Estimates from a network trained on simulations for materials that may not exist:

Ti2VIr2AuAl2 in P-4m2
functional: ML-r2SCAN meta-GGA
lowest plasma frequency: 2.25 eV

Sc6Pt5Ge in Pmmn, no. 59
functional: ML-r2SCAN meta-GGA
lowest plasma frequency: 3.46 eV

Na3Y2PaSe6 in C2/m, no. 12
functional: ML-r²SCAN+rVV10
lowest plasma frequency: 0.63 eV

MgRhAl11 in C2/m, no. 12
functional: ML-r2SCAN meta-GGA
lowest plasma frequency: 5.21 eV

Eu3Mg2 in P4/mbm, no. 127
functional: ML-r2SCAN meta-GGA
lowest plasma frequency: 1.79 eV

Cu5Ag6 in C2/m, no. 12
functional: ML-r2SCAN meta-GGA
lowest plasma frequency: 7.31 eV

Y5MgIn4 in P4/mmm
functional: ML-r2SCAN meta-GGA
lowest plasma frequency: 2.18 eV

HfFe3As4 in Pm
functional: ML-r2SCAN meta-GGA
lowest plasma frequency: 1.19 eV

SrNiAu in Cmcm, no. 63
functional: ML-r2SCAN meta-GGA
lowest plasma frequency: 2.71 eV

ordered Zr1.5Hf0.5CSe in P3m1, no. 156
functional: ML-r2SCAN meta-GGA
lowest plasma frequency: 2.29 eV

La2IAuIn in P21/m
functional: ML-r2SCAN meta-GGA
lowest plasma frequency: 1.43 eV

NbGa15Sn4 in P4/mmm, no. 123
functional: ML-r2SCAN meta-GGA
lowest plasma frequency: 4.41 eV

Y5RuIr2 in Pbam
functional: ML-r2SCAN meta-GGA
lowest plasma frequency: 2.12 eV

HfZrZn3Ni2 in C2/m, no. 12
functional: ML-r2SCAN meta-GGA
lowest plasma frequency: 3.15 eV

La4S2As in I-42d
functional: ML-r2SCAN meta-GGA
lowest plasma frequency: 1.97 eV

PtAu2Zn in P4/mmm, no. 123
functional: ML-r2SCAN meta-GGA
lowest plasma frequency: 4.28 eV

ScIn3O3 in P3, no. 143
functional: ML-r2SCAN meta-GGA
lowest plasma frequency: 1.03 eV

TiMoN in P4/nmm, no. 129
functional: ML-r2SCAN meta-GGA
lowest plasma frequency: 4.38 eV

Y2Sc4Mn2Al6Ni2Ge5 in Pmm2, no. 25
functional: ML-r2SCAN meta-GGA
lowest plasma frequency: 0.93 eV

Mg2Au3Zn2 in C2/m, no. 12
functional: ML-r2SCAN meta-GGA
lowest plasma frequency: 6.46 eV

Mn6CoGe in P4/mmm
functional: ML-r2SCAN meta-GGA
lowest plasma frequency: 2.65 eV

Y2Rh3IrP4 in P-4m2
functional: ML-r2SCAN meta-GGA
lowest plasma frequency: 2.66 eV

Ag4F3 in Amm2
functional: ML-r2SCAN meta-GGA
lowest plasma frequency: 0.87 eV

Se2Ga2As in I4/mmm, no. 139
functional: ML-r2SCAN meta-GGA
lowest plasma frequency: 1.23 eV

Na3YGe2IrRh in P-6m2
functional: ML-r2SCAN meta-GGA
lowest plasma frequency: 1.70 eV

Zr3WPt2GaCo2 in Amm2, no. 38
functional: ML-r2SCAN meta-GGA
lowest plasma frequency: 1.50 eV

Ba2Zr2BiSb in P4mm, no. 99
functional: ML-r²SCAN+rVV10
lowest plasma frequency: 0.59 eV

La2Ag3Zn4Cu in P-4m2, no. 115
functional: ML-r2SCAN meta-GGA
lowest plasma frequency: 3.54 eV

RhMnGaAl in P4mm, no. 99
functional: ML-r2SCAN meta-GGA
lowest plasma frequency: 3.65 eV

Eu2AgZn6Ti in C2/m, no. 12
functional: ML-r2SCAN meta-GGA
lowest plasma frequency: 1.90 eV

Sr2Rh4B3 in C2, no. 5
functional: ML-r2SCAN meta-GGA
lowest plasma frequency: 2.53 eV

Sr2NiIr3Ga4 in P-4m2, no. 115
functional: ML-r2SCAN meta-GGA
lowest plasma frequency: 2.87 eV